Machine-learning estimates, not calculations

Al(111) on Pd2Si(11−21) (Fe2P structure) | ML-predicted r2SCAN+rVV10 (remark: this method has passed no lab check, and failed one on pairs that react) | reversible work per unit area to separate the interface into two free surfaces: 2.7 J m-2
cubic Pd (110) grown on orthorhombic Sr3Sn2O7 (100) | ML-predicted r2SCAN+rVV10 (remark: this method failed a lab check: work of separation) | work per unit area to separate the interface into two free surfaces: 1.21 J m-2
cubic Mo3Ge (110) grown on cubic ScAl3 (111) | ML-predicted r2SCAN+rVV10 | work per unit area to separate the interface into two free surfaces: 3.87 J m-2
Cu3Au (111) on a Nb2O5 (100) substrate | ML-predicted r2SCAN+rVV10 (remark: this method failed a lab check: a work of adhesion's change between two substrates) | reversible work per unit area to separate the interface into two free surfaces: 1.2 J m-2
P63/mmc Cd(0001) on I-42d AgAlTe2(101) | ML-predicted r2SCAN+rVV10 (remark: this method failed a lab check: work of separation) | work per unit area to separate the interface into two free surfaces: 0.59 J m-2
hexagonal NbN (10-12) grown on tetragonal Cu2ZnSnSe4 (100) | ML-predicted r2SCAN+rVV10 (remark: this method failed a lab check: work of separation) | work per unit area to separate the interface into two free surfaces: 2.48 J m-2
cubic V3Si (100) grown on tetragonal BaTe2 (112) | ML-predicted r2SCAN+rVV10 (remark: this method failed a lab check: work of separation) | work per unit area to separate the interface into two free surfaces: 2.12 J m-2
orthorhombic ScSi (010) grown on cubic LaRu2 (100) | ML-predicted r2SCAN+rVV10 | work per unit area to separate the interface into two free surfaces: 2.85 J m-2
cubic Ge (111) grown on tetragonal AgInS2 (110) | ML-predicted r2SCAN+rVV10 | work per unit area to separate the interface into two free surfaces: 1.14 J m-2
hexagonal VB2 (10-11) grown on cubic CuS2 (110) | ML-predicted r2SCAN+rVV10 | work per unit area to separate the interface into two free surfaces: 1.85 J m-2
Pnma GdAlO3(100) on F-43m GaSb(110) | ML-predicted r2SCAN+rVV10 | work per unit area to separate the interface into two free surfaces: 0.51 J m-2
orthorhombic NiB (111) grown on hexagonal Hf5Si3 (10-10) | ML-predicted r2SCAN+rVV10 | work per unit area to separate the interface into two free surfaces: 4.2 J m-2